formula & method & remark & formation energy [eV/atom] \\
\hline
amorphous Al45Si35B15Pt5 oxide & ML-r2SCAN+rVV10 & a learned potential made the glass & -2.92 \\